Approximate values: calculated results with some random noise added.

Approximate r2SCAN+rVV10 puts the work of separation for SrSn2As2(0001) with a Zr(0001) overlayer at about 1.2 J/m².
Note on the C-Al pair (C_O–Al_Si) in α-quartz SiO2 (remark: Al_Si–C_O(-1) is lower with its parts further apart): metastable transition level below conduction band (-1/-2) with approximate HSE06 is 2.03 eV.
For reference, the approximate HSE06 binding energy (positive if they attract) (between neutral defects) for the Cu-C pair (Cu_i–C_Si) in diamond cubic Si (Fd-3m) (remark: C_Si–Cu_i(0) is lower with its parts further apart) is -0.43 eV.
In approximate r2SCAN (VASP, on a learned potential's structure, coarse mesh), the segregation energy per defect associated with the Cu Σ11(113) grain boundary with C at interstitial site 1, C substituted at the loose site and S substituted at the tight site in a 3-fold supercell is about -0.2 eV.
In this work, the transition level above valence band (0/-1) for the O-Be pair (O_C–Be_C) in diamond (C) at the approximate r2SCAN level is 1.25 eV.
Approximate HSE06 transition level above valence band (-2/-4) for the H-vacancy pair (H_i–V_La) in hexagonal La2O3 (P-3m1): about 3.81 eV.
System: the junction between GaAs and In0.3125Al0.6875As0.0625P0.9375 (substrate: GaAs(110)); functional: approximate HSE06 + SOC; hole barrier from the first layer into the second: 0.7 eV.
